ML-r2SCAN+rVV10 predicts that a-HfTiLaAlO$_x$ (Hf:Ti:La:Al = 40:26:17:17) (remark: a learned potential made the glass) has a Young's modulus of 124 GPa.